1. YCo6Si4 (space group P-6m2), (11-20) face: ML-r²SCAN work function 4.17 eV
2. Ti3InGa2Co6 (space group Pmm2): ML-r²SCAN bulk modulus 165 GPa
3. Si0.53125Ge0.34375Sn0.125/magnesium sulfide heterostructure, strained to Si (110): ML-HSE06 with spin–orbit coupling (remark: this method failed a lab check) electron barrier from the first layer into the second 0.69 eV
4. cubic lanthanum nitride (100)/hexagonal molybdenum diselenide (0001) heterointerface: ML-r2SCAN+rVV10 with HSE06 band edges valence offset (film less substrate) 0.70 eV
5. stannite Cu2CdGeTe4(001)/cubic magnesium stannide (111) heterointerface: ML-r2SCAN+rVV10 with HSE06 band edges valence offset (film less substrate) -0.72 eV
6. Ac2TeSe2 (space group I-42d), (1 0 1) face: ML-r²SCAN surface energy 0.57 J/m²
7. amorphous Ni43Fe29B28: ML-r²SCAN (remark: a learned potential made the glass) formation energy -0.07 eV/atom
8. PbHf0.25Ti0.75O3/CaSnO3 on K0.5Ag0.5Ta0.25Sb0.75O3(001): an ML model of a dielectric-dependent hybrid with spin–orbit coupling (remark: this method failed a lab check) electron barrier from the first layer into the second 0.76 eV
9. Ag5Al2 (space group C2/m), Al and Ag on each other's sites, charge: 0: ML-r²SCAN energy to exchange two nearby atoms 0.15 eV
10. Sm2Ni12As7 (space group P-6): ML-r²SCAN shear modulus 55 GPa
11. Zr4BeCd3Ni4S16 (space group P-1): ML-r2SCAN+rVV10 estimated band gap 0.51 eV
12. YInO3 (space group Pnma), (001) surface, from the bulk band edges: ML-r²SCAN ionization potential 5.83 eV
13. HfPd8 (space group I4/mmm): ML-DFT-LDA estimated band gap 0.00 eV
14. Cs3Co6P3Ir4 (space group R-3): ML-r²SCAN shear modulus 26.5 GPa
15. Cu2Si3O7 (space group Cmc21): ML-HSE electronic permittivity 2.64
16. a-Ge12As29Te59: ML-r2SCAN+D3 (remark: a learned potential made the glass) formation energy 0.10 eV/atom
17. MgZn2Be2Te5 (space group P-4m2), point defect Va_Mg, in the growth that favours it most: ML-r2SCAN+rVV10 with HSE06 band edges (remark: further charges may be stable) formation energy with Fermi level in mid gap 0.09 eV
18. CsMg4AsP2 (space group P4/mmm): ML-r2SCAN+rVV10 bulk modulus 35.6 GPa
19. BaZr4(PO4)6 (space group R-3), point defect P_Ba: ML-DD-RSH-CAM (remark: further charges may be stable) transition level above valence band (0/-1) 6.56 eV
20. two-layer Na2SnS2O6(H2O)2 slab: ML-r2SCAN+rVV10 (remark: this method failed a lab check) work of separation 0.449 J/m²
21. AgPO3·H2O (space group Pnma), point defect Ag_i, in the growth that favours it most: ML-r2SCAN+rVV10 with HSE06 band edges (remark: further charges may be stable) formation energy with Fermi level in mid gap 1.20 eV
22. trimolybdenum silicide on aluminum nitride (0001): ML-r2SCAN with HSE06 band edges (remark: this method failed a lab check) electron barrier 2.43 eV
23. GdAgAs2Se6 (space group P-31c): ML-r2SCAN+rVV10 shear modulus 11.5 GPa
24. Ca8RhAg2 (space group C2/m): ML-r²SCAN plasma frequency 2.79 eV
25. Pb3Ag2 (space group Cmmm), (010) surface: ML-r²SCAN work function 3.89 eV
26. N dissolved in Ir at 550 K: ML-r²SCAN free energy of segregation to grain boundaries -1.19 eV
27. a-Al0.37Hf0.35La0.28O1.001N0.45: ML-r2SCAN with HSE06's shift (remark: a learned potential made the glass; this method failed a lab check) estimated Tauc gap 3.86 eV
28. Na2Pd(PO4)2 (space group P-42m): ML-r²SCAN formation energy -1.95 eV per atom
29. AgNO3 (space group P4332): ML-r²SCAN electronic permittivity by r2SCAN 3.29
30. BaCu2SnS4 (space group Cc): ML-HSE estimated band gap 1.79 eV
31. Ga2CoAgAs2Se6S3 (space group P-1), (100) surface: an ML model of the study of adsorption in HSE06+D4 (starting from r2SCAN's structures) adsorption energy of H by HSE06+D4 0.10 eV
32. cubic lanthanum hafnate (110)/triclinic In4Sn3O12(01-1) heterointerface: ML-r2SCAN+rVV10 with HSE06 band edges valence offset (film less substrate) 0.59 eV